Formula  Symmetry  System  Method  Remark  Result
MgS0.375Se0.625/MgSe0.8125Te0.1875 on In0.75Ga0.25As(001)  -  -  ML-HSE06 + SOC  this method failed a lab check  valence band offset ΔEv (positive if lower in MgSe0.8125Te0.1875) -0.65 eV
molybdenum ditelluride  C2/m  (010)-oriented surface  ML-RPBE  -  DFT-RPBE adsorption energy E_ads of H 0.09 eV
TiTe2/1L MoSSe (S side down) junction  -  -  ML-r2SCAN+rVV10 with HSE06 band edges  this method failed a lab check  φBn 0.63 eV
junction between InAs and Hg0.25Cd0.75S0.125Se0.875 on a (110) CdS0.125Se0.875 substrate  -  -  ML-HSE06 + SOC  this method failed a lab check  conduction band offset ΔEc (positive if lower in InAs) 0.04 eV
Cu18Ga12Ti10La15Ca5  Cmmm  -  ML-r²SCAN  -  G 30.0 GPa
amorphous Ti64Nb24La7Zr5 oxide  -  -  ML-r²SCAN  a learned potential made the glass  εs 29.3
U2CeK3O9  Aem2  -  ML-HSE  -  predicted bandgap 2.94 eV
chromium gallium carbide  P63/mmc  (20-21)-oriented surface  ML-r²SCAN  -  specific surface energy 1.88 J m⁻²
Cu3Au(111)/LaInO3(100)  -  -  ML-r2SCAN+rVV10  this method failed a lab check  interface separation energy 1.28 J m⁻²
FrScF6  Fm-3m  -  ML-HSE  -  predicted bandgap 3.56 eV
tetragonal NbBO4(110)/cubic Cu3NbS4(110) heterostructure  -  -  ML-r2SCAN+rVV10 with HSE06 band edges  -  valence band offset ΔEv (positive if lower in Cu3NbS4) -3.08 eV
AlSI  Pca21  (100)-oriented surface  ML-r²SCAN  -  specific surface energy 0.06 J m⁻²
EuPd2As2  I4/mmm  (100) surface  ML-r²SCAN  -  E_vac − EF 4.04 eV
Bi(0001) on LiYF4(112) (scheelite structure)  -  -  ML-r2SCAN+rVV10 with HSE06 band edges  -  φBn 4.07 eV
Sr on GaN(0001)  -  -  ML-r2SCAN with HSE06 band edges  this method failed a lab check  φBn 0.40 eV
TaTh8KC8Sb2  P31m  -  ML-r²SCAN  -  predicted bandgap 0.00 eV